Surrogate-model predictions

Task: estimate the surrogate r2SCAN result for Fe atom at an interstitial site with charge +2 in HfZrO4 [Pc] (ordered ferroelectric).
Answer: migration barrier 2.42 eV